# Properties predicted by machine learning for possibly hypothetical materials

At the ML-r2SCAN meta-GGA level, copper containing dissolved thallium at 750 kelvin shows a Gibbs energy of GB segregation of -0.73 eV.

At the ML-r2SCAN+rVV10 level, La6Ge2BiSe3 (space group #12) shows an ωp of 2.57 eV.

According to ML-r2SCAN+rVV10, the (2-1-13) surface of CaH6C4O7 (space group P31m) (from the bulk band edges) has a valence band maximum below the vacuum level of 6.77 eV.

According to ML-r2SCAN meta-GGA, Sr4Sn3O10 (space group #139) (remark: without LO-TO splitting) has an ω_max(Γ) of 765 1/cm.

According to ML-DFT-LDA, Li5Ge10Sb6As9 (space group #36) has a modulus of elasticity in shear of 21.5 GPa.

According to ML-r2SCAN meta-GGA, ScAg2 (space group #139) has an electrical resistivity at 300 K of 9.3 μΩ·cm.

At the ML model of a dielectric-dependent hybrid + SOC level, the interface of Ba0.5Pb0.5Hf0.5Ti0.5O3 with Sr0.5Ca0.5ZrO3 on SrZrO3(001) (remark: this method failed a lab check) shows a valence band lineup (Ba0.5Pb0.5Hf0.5Ti0.5O3 measured from Sr0.5Ca0.5ZrO3) of 0.98 eV.

At the ML-r2SCAN on a learned potential's paths level, Cu vacancy diffusion in Cu (space group #225) (path: the easiest) shows a diffusion energy barrier of 0.80 eV.